Formula  Method  Remark  Electron barrier from the first layer into the second [eV]
β-Al1.5In0.25Ga0.25O3/β-Al0.75Ga1.25O3 on β-Al0.25Ga1.75O3(001)  an ML model of a dielectric-dependent hybrid with spin–orbit coupling  this method failed a lab check  -0.23
Pb0.5Ba0.5ZrO3/BaGe0.75Ti0.25O3 interface (substrate: Ba0.5Pb0.5ZrO3(001))  an ML model of a dielectric-dependent hybrid with spin–orbit coupling  this method failed a lab check  -2.15